formula & space group & case & theory & remark & result \\
\hline
Ta₂CdO₆ & No. 62 & neutral cadmium vacancy (V_Cd), cadmium chemical potential at its upper limit & ML-r²SCAN & - & formation energy 6.41 eV \\
GaTc₄Ti₅ & No. 166 & - & ML-r²SCAN & - & bulk modulus 194 GPa \\
Be₅Au–O-terminated diamond (111) interface & - & - & ML-r²SCAN & - & interface energy -6.86 J/m² \\
Pt₅Al & No. 65 & - & ML-r²SCAN & without LO-TO splitting & highest zone-center phonon 258 cm-1 \\
Fe₃TiY₃ICl₂₀ & No. 3 & - & ML-HSE06 & - & electronic permittivity 3.22 \\
BaTeAs & No. 187 & - & ML-r²SCAN & - & plasma frequency 3.55 eV \\
ThSi₃O₈ & No. 12 & - & ML-r²SCAN & - & estimated band gap 5.04 eV \\
Zr₃SiO₈ & No. 121 & - & ML-LDA & - & static dielectric constant 21.3 \\
amorphous Al52Si30Ti13Ba5 oxide & - & - & ML-r2SCAN+rVV10 & a learned potential made the glass & formation energy -3.15 eV/atom \\
Pb₂HfK₄CO₈ & No. 2 & - & ML-HSE06 & - & estimated band gap 3.54 eV \\
CoTaGe glass (atomic ratio Co:Ta:Ge = 79:17:4) & - & - & ML-r²SCAN & a learned potential made the glass; the modulus is about 15% above a fully relaxed glass's & Young's modulus 165 GPa \\
P-3m1 HfS2(0001) on Ibam SiS2(010) & - & - & ML-r2SCAN+rVV10 with HSE06 band edges & - & valence offset (film less substrate) 0.07 eV \\